# Properties predicted by machine learning (not calculations)

1. BaMoO4 (barium molybdate(VI)) (P21/m): ML-r2SCAN meta-GGA conduction-band effective mass 3.7 mₑ
2. a-(HfO2)0.659(ZrO2)0.259(La2O3)0.081: ML-r²SCAN+rVV10 (remark: a learned potential made the glass) density ρ 8.00 g/cm3